| crystal | symmetry | case | theory | remark | result |
|---|---|---|---|---|---|
| As2 Ca4 O1 | P-1, no. 2 | (1 2 -2) surface plane | ML-r2SCAN+rVV10 | - | surface formation energy 0.85 J/m^2 |
| As1 Sb3 Se6 | R3, no. 146 | - | ML-DFT (r2SCAN) | - | electron effective mass 0.41 m_0 |
| K3Cu3Nb2S8 | C2/c | - | ML-r2SCAN+rVV10 | - | hole mass 3.19 m_0 |
| Y3In3Ga6Ni4Ir8 | Pmm2 | - | ML-DFT (r2SCAN) | - | modulus of elasticity in shear 70 GPa |
| Ba2 Ir1 | P-3m1, no. 164 | (0001) surface plane | ML-DFT (r2SCAN) | - | workfunction 2.33 eV |
| As2 O7 Si2 | P3, no. 143 | at T = 300 K | ML-DFT (r2SCAN) | - | lattice thermal conductivity κ_pure of isotopically pure material 3.7 W/(m·K) |
| Cd2 O7 Sr1 Te2 | C2, no. 5 | - | ML-r2SCANh | - | predicted band-gap energy 3.91 eV |
| Cs4KBiTaO3 | Cmc21 | neutral Bi vacancy, Bi-rich | ML-DFT (r2SCAN) | - | defect formation energy 2.34 eV |
| Ru1 Y4 Zn1 | P1, no. 1 | - | ML-DFT (r2SCAN) | - | resistivity ρ at 300 K 191 uOhm cm |
| Cu2 Mg1 Sn1 Te4 | I-42m, no. 121 | (1 0 1) surface plane, from the bulk band edges | ML-hybrid DFT (HSE06) | - | ionization potential 5.50 eV |
| Au7 In3 Sc8 | Cmmm, no. 65 | (1 1 1) surface plane | ML-r2SCAN+rVV10 | - | workfunction 3.68 eV |
| VTe2/monolayer SnSe | - | - | ML-r2SCAN+rVV10 with HSE06 band edges | this method failed a lab check | barrier height ΦBn 1.34 eV |
| Co3 Ti1 | Pmmn, no. 59 | - | ML-DFT (r2SCAN) | - | predicted band-gap energy 0.00 eV |
| Al0.3125In0.6875P/In0.5625Al0.4375As0.8125P0.1875 (substrate: InP(110)) | - | - | ML-HSE06 + spin-orbit coupling | this method failed a lab check | electron barrier from In0.6875Al0.3125P into In0.5625Al0.4375As0.8125P0.1875 -0.07 eV |
| Sc2O3(100) covered by HoAs(100) | - | - | ML-r2SCAN+rVV10 | this method failed a lab check | work of separation 1.27 J/m^2 |
| MgO–La2O3–Al2O3–TiO2 glass (70 mol% MgO, 17.5 mol% La2O3, 7.5 mol% Al2O3, 5 mol% TiO2) | - | - | ML-r2SCAN with HSE06's shift | a learned potential made the glass; this method failed a lab check | predicted optical gap E_opt from Tauc extrapolation 4.85 eV |